Estimated by a model fitted to DFT

wurtzite GaN in P63mc, As on N's site next to interstitial F by estimated HSE06 hybrid DFT (remark: shallow levels aren't counted) → trap level Et − Ev (+3/+2) 0.26 eV
anatase (TiO2), Be_Ti-Ta_Ti by ML-estimated HSE06 hybrid DFT (remark: shallow levels aren't counted) → trap depth Ec − Et (+1/−1) 2.52 eV